Estimates, from a fitted model

# ML-estimated band gap [eV]; ML-estimated Debye temperature θ_D [K]; ML-estimated volume per atom V₀ [Å³/atom]; ML-estimated formation enthalpy [eV per atom]; ML-estimated bulk modulus [GPa]
WSSe0.25O0.75, 1.7 277 16.25 -1.2 80
InTeO3Br, 3.6 204 18.27 -1.4 31
Na3TeIO4, 3.6 252 18.33 -1.6 33
Co3ZnNb1.96Ta0.04O9, 2.3 462 10.87 -2.1 170
Na2PS2, 2.9 287 22.3 -1.0 25
magnesium aluminum sulfide (MgAl4S7), 4.0 420 19.22 -1.4 71
DyCuTeO, 2.1 235 18.50 -2.0 80
lithium silver selenide (Li0.04Ag1.96Se), 0.39 155 20.3 -0.14 63
calcium manganese selenide (Ca0.95Mn0.05Se), 3.7 313 25.8 -2.2 54
sodium lithium gadolinium bromide (Na1.2Li1.8GdBr6), 4.7 174 27.8 -2.0 21
Cs0.7K0.3SiSe3, 2.4 146 31.4 -0.9 14
K7Ti3Te3HO19, 3.4 397 14.34 -2.2 66
TbPSe4, 1.9 199 26.4 -1.0 37
lead hafnium titanium oxide (PbHf0.8Ti0.2O3), 3.7 316 13.95 -2.7 110
cobalt manganese oxide (Co3MnO4) (Pmn2_1), 2.7 433 10.75 -1.5 150
mercury cadmium barium sulfide (HgCd2.96Ba0.04S4) (P-43m), 1.8 194 25.1 -0.64 58
SrCu2P2O8, 2.7 409 12.49 -2.3 64
Ca2AsBr, 2.4 278 28.2 -1.8 36
C0.01GaN0.99, 3.3 633 11.44 -0.73 210
niobium molybdenum chloride (Nb0.9Mo0.1Cl5), 2.1 171 26.5 -1.3 12
terbium bismuth telluride (Tb0.1Bi1.9Te3), 0.20 159 33.7 -0.23 35
Bi1.84Sb0.16Te1.3Se1.7, 0.25 170 30.6 -0.23 42
YO1.2In0.2H0.2, 2.1 407 15.29 -3.1 110
La2Bi2Si3O12, 4.1 392 13.55 -2.9 100